Estimates for ideal, clean interfaces

Q: What does estimated r2SCAN+rVV10 give for cubic InP(110) deposited on hexagonal MgMoN₂(0001)?
A: The W_sep is 1.31 J/m2.

Q: What does estimated r2SCAN+rVV10 give for Fm-3m Au(111) on Fm-3m RbF(100) (remark: this method failed a lab check: work of separation)?
A: The W_sep is 0.37 J/m2.

Q: What does estimated r2SCAN+rVV10 give for tetragonal RuO₂(100) deposited on cubic SnF₃(110) (remark: this method failed a lab check: work of separation)?
A: The W_sep is 1.22 J/m2.

Q: What does estimated r2SCAN+rVV10 give for orthorhombic AlInN₂(010) [wurtzite (10-10)] deposited on cubic SrO(100)?
A: The W_sep is 0.94 J/m2.

Q: What does estimated r2SCAN+rVV10 give for cubic Mo₃Si(111) deposited on orthorhombic Ca₂GeO₄(101) (remark: this method failed a lab check: work of separation)?
A: The W_sep is 1.63 J/m2.

Task: estimate the estimated r2SCAN+rVV10 result for Be(0001)/WO₃(010) (remark: this method failed a lab check: a work of adhesion's change between two substrates).
Answer: W_sep 1.58 J/m2

Task: estimate the estimated r2SCAN+rVV10 result for Ca(001)/Ti-terminated PbTiO₃(100) (remark: this method failed a lab check: a work of adhesion's change between two substrates).
Answer: W_sep 2.61 J/m2

Task: estimate the estimated r2SCAN+rVV10 result for cubic YbHg(100) deposited on cubic BN(110) (remark: this method failed a lab check: work of separation).
Answer: W_sep 1.73 J/m2

Task: estimate the estimated r2SCAN+rVV10 result for Ni(001) on NaF(110) (rock salt structure) (remark: this method failed a lab check: a work of adhesion's change between two substrates).
Answer: W_sep 0.68 J/m2

Task: estimate the estimated r2SCAN+rVV10 result for orthorhombic CaBr₂(010) deposited on hexagonal InGaO₃(0001).
Answer: W_sep 0.63 J/m2

Task: estimate the estimated r2SCAN+rVV10 result for cubic Co₂FeSi(111) deposited on tetragonal NiF₂(100) (remark: this method failed a lab check: work of separation).
Answer: W_sep 0.8 J/m2

Task: estimate the estimated r2SCAN+rVV10 result for hexagonal La(0001) deposited on cubic TbNiSb(110) (remark: this method failed a lab check: work of separation).
Answer: W_sep 2.2 J/m2

Task: estimate the estimated r2SCAN+rVV10 result for orthorhombic Sc₂Se₃(001) deposited on monoclinic As₂Te₃(100).
Answer: W_sep 0.26 J/m2

Q: What does estimated r2SCAN+rVV10 give for tetragonal MnPd(110) deposited on tetragonal Dy₂O₂Te(102) (remark: this method failed a lab check: work of separation)?
A: The W_sep is 1.64 J/m2.

Task: estimate the estimated r2SCAN+rVV10 result for cubic TiTc(111) deposited on cubic AlSb(111)B (remark: this method failed a lab check: work of separation).
Answer: W_sep 3.83 J/m2

Q: What does estimated r2SCAN+rVV10 give for cubic HoS(100) deposited on rhombohedral Sr₂NI(11-20) (remark: this method failed a lab check: work of separation)?
A: The W_sep is 0.85 J/m2.